Read every value below as a machine-learned estimate of what the stated method would give, not as a calculation or measurement. Some random noise has been added.

Based on ML-estimated r²SCAN+rVV10, the relaxed interfacial work of separation for Mo(110) bonded to SiO2(0001) (quartz structure) with sulfur impurities at 7.3e14 cm⁻² in between (remark: this method failed a lab check: a work of adhesion's change between two substrates) is estimated at 0.23 J/m².
The predicted work of separation after relaxation for Rh(111) in contact with Pt-terminated PtCoO2(0001) (delafossite type) across an interface containing carbon at 6.3 atoms per nm² (remark: this method has passed no lab check, and failed one on pairs that react), using ML-estimated r²SCAN+rVV10, is about 4.8 J/m².
ML-estimated r²SCAN+rVV10 | a layer of Sn(100) on a substrate of TaSi2(10-11) (C40 type) with 0.83 ML of fluorine sandwiched between them (remark: this method has passed no lab check, and failed one on pairs that react) | work of separation (relaxed separated slabs minus the joined interface, per unit area, with the impurity on its preferred side) | about 0.7 J/m²
The predicted relaxed work of separation for the Ga(010)/WSi-terminated W5Si3(110) (W5Si3 type) interface with 4.0 atoms of phosphorus per square nanometre (remark: not checked against measurements), using ML-estimated r²SCAN, is about 1.5 J/m².
Checked the ML-estimated r²SCAN work of separation for Sb(0001) on Ta2C(01-11) (anti-CdI2 type) with 0.62 ML of nitrogen between them (remark: not checked against measurements) and got 0.37 J/m².
What does ML-estimated r²SCAN+rVV10 give for the relaxed work of separation (impurity left on the energetically preferred surface) of MgAl2O4(001) (spinel type) coated with Sc(0001), with 12.3 atoms of carbon per square nanometre at the boundary (remark: this method failed a lab check: a work of adhesion's change between two substrates)? 1.37 J/m².
The ML-estimated r²SCAN number for the relaxed separation work (lower of the values for leaving the impurity on the film or on the substrate) of the Co(0001)/TiO2(100) (rutile structure) boundary decorated with fluorine impurities at 1.1e15 cm⁻² (remark: not checked against measurements) is 0.8 J/m².
Modelling an interface holding 3.2 atoms of boron per square nanometre between Sb(0001) and Mo-terminated SrMoO3(001) (cubic perovskite type) (remark: not checked against measurements) with ML-estimated r²SCAN, one finds that the relaxed separation work is 0.7 J/m².
According to ML-estimated r²SCAN, the work of separation after relaxation for the Ag(001)/TiSi2(111) (C49 structure) interface after the addition of 3.9e14 atoms/cm² of fluorine (remark: not checked against measurements) equals 1.06 J/m².
If you need the work of separation for the Bi(0001)/Al-terminated V2AlC(0001) (211 MAX type) interface after the addition of 2.6 atoms/nm² of chromium (remark: this method has passed no lab check, and failed one on pairs that react), ML-estimated r²SCAN+rVV10 gives 1.1 J/m².
System: the Cr(110)/N-terminated TaN(0001) (tungsten carbide structure) stack with chromium at an areal density of 4.7 nm^-2 between the layers (remark: this method has passed no lab check, and failed one on pairs that react); functional: ML-estimated r²SCAN+rVV10; work of separation (relaxed separated slabs minus the joined interface, per unit area, with the impurity on its preferred side): 3.2 J/m².
